formula	space group	functional	remark	result
orthorhombic Sc2ZrIn3	Cmmm, orthorhombic	ML-r2SCAN meta-GGA	-	free-carrier plasma frequency 3.87 eV
a-Sb17Te38Se45	-	ML-r²SCAN+D3	a learned potential made the glass	ΔEf -0.01 eV per atom
triclinic PtIBr(001)	P-1, triclinic	ML-r²SCAN+rVV10	-	ionization energy 5.86 eV
In0.5625Ga0.4375As0.25P0.75/Al0.625In0.375As heterostructure, (001) orientation, at the in-plane lattice constant of InP	-	ML-HSE06 + spin-orbit coupling	this method failed a lab check	conduction band lineup (In0.375Al0.625As measured from In0.5625Ga0.4375As0.25P0.75) 0.37 eV
Nb3In on InAlP2(001)	-	ML-r2SCAN meta-GGA	-	interface energy per unit area 0.02 J m-2
Sn/GaAs (001) Schottky contact	-	ML-r2SCAN meta-GGA	-	interface energy per unit area 0.44 J m-2
Mo(110) on WO3(010) (monoclinic tungsten trioxide structure)	-	ML-r²SCAN+rVV10 with HSE06 band edges	-	n-type Schottky barrier height -0.13 eV
bcc Na (110) on a tetragonal InBi (001) substrate	-	ML-r²SCAN+rVV10	this method failed a lab check	interface separation energy 0.82 J m-2